Rough figures, taken from calculations and perturbed at random

approximate HSE06 gives a nearest-neighbor pair of Sn on the In site and Sn replacing a Ga atom in crystalline InGaZnO4, with Ga and Zn ordered in rows a binding energy (positive if they attract) (Fermi level at the valence band's top) of -0.82 eV. approximate HSE06 gives carbon replacing an oxygen atom next to a hydrogen interstitial in polar orthorhombic HfO2 a stabilization energy of the pair in C_O(-2) + H_i(+1) → C_O–H_i(-1) of 2.05 eV. approximate HSE06 gives a complex of Cd at a Ga site and substitutional O on the N sublattice in wurtzite GaN a binding energy evaluated at mid-gap of 0.77 eV. approximate HSE06 gives S(O) diffusing via V(O), q = +2 in rhombohedral LaAlO3 a hopping barrier for long-range diffusion (in all three dimensions) of 0.69 eV. approximate HSE06 gives Li in interstitial configuration in charge state +1 in GeO2 (rutile) a migration barrier (along [0 0 1]) of 0.26 eV. approximate HSE06 predicts that substitutional C on the N site as a nearest neighbour of Ca at a site normally held by Al in wurtzite AlN has a charge-conserving binding energy for C_N(-1) + Ca_Al(-1) → C_N–Ca_Al(-2) of -0.59 eV. approximate HSE06 gives the nearest-neighbour configuration of the Al-on-Zr substitution and one F atom in an interstitial position in monoclinic ZrO2 (P21/c) (remark: Al_Zr–F_i(0) can rearrange into a lower defect; Al_Zr–F_i can rearrange into a lower defect; the host may rearrange around F_i(0); F_i can rearrange into a lower defect) a pair binding energy (Al_Zr(0) + F_i(0) → Al_Zr–F_i(0)) of 1.86 eV. approximate HSE06 predicts that a complex of a Ca atom occupying a Ga site and a Ga interstitial in monoclinic Ga2O3 has a binding energy for E_F pinned at the conduction band's bottom of 1.01 eV. approximate HSE06 predicts that substitutional Na on the Mg sublattice beside substitutional N on the O sublattice in MgO (Fm-3m) has a pair binding energy for a Fermi level at the conduction band's bottom of -0.58 eV. approximate HSE06 gives Mg on Al's site in theta-Al2O3 (C2/m) a thermodynamic charge transition level (+1/0) from the valence band of 0.03 eV. approximate HSE06 predicts that aluminum in place of one hafnium atom paired with a Sr_Hf substitution in Hf0.5Zr0.5O2 in hafnia's polar orthorhombic form, with Hf and Zr in alternate (001) planes (remark: the host may rearrange around Al_Hf–Sr_Hf(0); the host may rearrange around Al_Hf–Sr_Hf(-1)) has a 0/-1 ionization level above the VBM of 0.67 eV. approximate HSE06 predicts that interstitial Ge in the +4 charge state in SiC (F-43m) (3C) has a migration barrier (in all three dimensions) of 4.47 eV.